Estimates, from a fitted model

Yes — the room-temperature ML-estimated energy gap of BCO5S is 4.67 eV.
Here we consider La0.08Nd1.92Se3, which has an ML-estimated band gap E_g of 1.14 eV.
The ML-estimated fundamental gap of AsGdH4O6, for what it's worth, is 5.78 eV.
Hint: KNb3O12Re2 has an ML-estimated band gap energy of 3.06 eV.
The ML-estimated band gap of AgCe3S7Si is 2.29 eV.
The ML-estimated energy gap of orthorhombic S3SbY (Pnma, orthorhombic) takes the value 1.6 eV.
The ML-estimated band gap characteristic of Mn0.55Fe0.45C2O2N2 is 3.77 eV.
In K2SrSb2O7 the ML-estimated bandgap is 4.4 electron volts at room temperature.
Per our discussion, Na0.3Li0.7InTe2O6 has an ML-estimated band-gap energy of 4.01 eV.
Typical ML-estimated band gap energy of CaFe2N2: 0.20 eV
HfNi0.96Pd0.04Sn's ML-estimated band gap is 0.65 eV.
% Sr1.6Ba0.4Zr7O16: ML-estimated band gap = 5.37 eV